Machine-learning estimates, not calculations

{"formula": "L12 VRh₃(100) on top of tetragonal TiGa₃(112)", "xc": "ML-estimated r2SCAN+rVV10", "work of separation [J/m²]": 4.45}
{"formula": "orthorhombic Cu₃Sn(001) on top of cubic Fe(110)", "xc": "ML-estimated r2SCAN+rVV10", "work of separation [J/m²]": 3.12}
{"formula": "monoclinic HgCdO₂(111̄) on top of rhombohedral AlF₃(112̄0)", "xc": "ML-estimated r2SCAN+rVV10", "work of separation [J/m²]": 0.49}
{"formula": "rhombohedral Ni₃Se₂(101̄1) on top of cubic InAs(110)", "xc": "ML-estimated r2SCAN+rVV10", "remark": "this method failed a lab check: work of separation", "work of separation [J/m²]": 0.8}
{"formula": "Pnnm PtGe2(010) on P42/nmc ZrO2(001)", "xc": "ML-estimated r2SCAN+rVV10", "remark": "this method failed a lab check: work of separation", "work of separation [J/m²]": 0.85}
{"formula": "tetragonal TaAs(001) on top of cubic Nb₃Al₂C(100)", "xc": "ML-estimated r2SCAN+rVV10", "work of separation [J/m²]": 3.86}
{"formula": "orthorhombic Nb₂B₃(010) on top of trigonal Ta₂C(0001)", "xc": "ML-estimated r2SCAN+rVV10", "work of separation [J/m²]": 4.73}
{"formula": "Im-3m Cr(110) on Pnma YAlO3(100)", "xc": "ML-estimated r2SCAN+rVV10", "remark": "this method failed a lab check: work of separation", "work of separation [J/m²]": 2.06}
{"formula": "orthorhombic Ba₂ZnBi₂(010) on top of orthorhombic Ag₂BaSnS₄(001)", "xc": "ML-estimated r2SCAN+rVV10", "work of separation [J/m²]": 0.71}
{"formula": "Pbcn W2C(010) on Fm-3m Cu(100)", "xc": "ML-estimated r2SCAN+rVV10", "work of separation [J/m²]": 3.84}
{"formula": "film of Ba(110) on LiCl(110)", "xc": "ML-estimated r2SCAN+rVV10", "remark": "this method failed a lab check: a work of adhesion's change between two substrates", "work of separation [J/m²]": 0.48}
{"formula": "Im-3m Ta(110) on P2/c Lu2WO6(001)", "xc": "ML-estimated r2SCAN+rVV10", "remark": "this method failed a lab check: work of separation", "work of separation [J/m²]": 2.82}